Machine-learning estimates, not calculations

estimated r2SCAN+rVV10 run on hexagonal Ru(10-11)/hexagonal ZrB2(10-11) junction finished: work per unit area to separate the interface into two free surfaces = 4.6 J/m2